Zn3Sr/a-ZrO2 interface by ML-r2SCAN (remark: a learned potential made the glass) → unrelaxed W_sep 2.05 J/m²
Mg3Sb2(10-11) (P-3m1)/Ag3PSe4(010) (Pmn21) stack by ML-r²SCAN+rVV10 with HSE06 band edges → valence band offset (Mg3Sb2 relative to Ag3PSe4) 1.14 eV
Si(110)–NiB interface by ML-r²SCAN with HSE06 band edges (remark: this method failed a lab check) → Schottky barrier Φn 0.55 eV
SrGa3P4Pt8 (space group P6222, No. 180) by ML-r2SCAN (remark: without LO-TO splitting) → highest-frequency Γ mode without LO–TO splitting 395 cm^-1